B7H12NaCrO3S (C2, #5) by ML-r²SCAN+rVV10 shifted to the HSE06 gap => E_onset (direct absorption, α = 1/μm) 3.42 eV
C4H6F2O6 (P-1) by ML-r²SCAN+rVV10 => Debye temperature θ_D 333 K
Co9MgSi4 (I4/mcm, #140) by ML-r²SCAN => energy by which FM order is favored over the best competing order 19 meV per magnetic atom
Au3AgMo4 (Pm, #6) by ML-r²SCAN => v_l 4.36 km/s